# Values estimated by a neural network

With ML-r²SCAN+rVV10, we obtain for melt-quenched amorphous SnSiTe (atomic ratio Sn:Si:Te = 15:21:64) (remark: a learned potential made the glass) a density of 5.01 g/cm³.